Note: every value here is a machine-learned estimate of the named method's result; none was calculated or measured. Some random noise has been added.

The binding energy (energy released when two neutral defects form a neutral pair) obtained with ML-estimated HSE06 for F at an interstitial site paired with one S atom in place of a host O atom at nearest-neighbour distance in ZnO (P63mc) is about -0.1 eV.
According to ML-estimated HSE06, the binding energy (drop in energy from two distant neutral defects to one neutral pair) for the B interstitial and La occupying one Y site in adjacent positions in the bixbyite Y2O3 lattice equals 1.43 eV.
For the pair binding strength (energy by which the neutral pair lies below its separate neutral constituents) of the N_O substitutional defect and Au at a site normally held by Si in adjacent positions in the zircon, ZrSiO4 lattice, ML-estimated HSE06 yields 1.8 eV.
For the binding energy for Li substituting for Ti adjacent to the Si_O substitutional defect in anatase TiO2 (remark: all defects neutral), the ML-estimated HSE06 value is about 4.6 eV.
System: a single Al interstitial adjacent to a single O vacancy in orthorhombic Si2N2O; functional: ML-estimated HSE06; defect-pair binding energy (all species neutral, positive for attraction): about 2.90 eV.
The predicted complex binding energy (sum of the two neutral formation energies minus that of the neutral pair) for the 1NN complex of the P_Ti substitutional defect with Si occupying one Ti site in SrTiO3, using ML-estimated HSE06, is about 0.86 eV.
ML-estimated HSE06 neutral-state binding energy for a pair of adjacent defects in zinc-blende ZnTe comprising an extra Mn atom between lattice sites and the P_Zn substitutional defect: 2.49 eV.
Next is a defect pair in monolayer WS2 with the Se_S substitutional defect next to substitutional N on the S site, where ML-estimated HSE06 puts the pair binding energy (neutral charge states, negative if unbound) at 1.01 eV.
If ML-estimated HSE06 is used for Cr at an interstitial site paired with an extra Al atom between lattice sites at nearest-neighbour distance in AlAs (F-43m), the resulting defect-pair binding energy (all species neutral, positive for attraction) is 0.9 eV.
[ML-estimated HSE06] The neutral-pair binding energy for crystalline InGaZnO4, with Ga and Zn ordered in rows with substitutional Ba on the Zn site sitting right next to Se substituting for O is about -0.26 eV.
Note that the ML-estimated HSE06 binding energy (drop in energy from two distant neutral defects to one neutral pair) for the nearest-neighbour pair of one Li atom in place of a host Mg atom and Zr on the Mg sublattice in MgO is 6.00 eV.
In this work, the binding energy (neutral pair relative to its separate neutral parts, positive if bound) for Li occupying one Al site adjacent to Cl occupying one O site in LaAlO3 (R-3c) at the ML-estimated HSE06 level is about 5.14 eV.
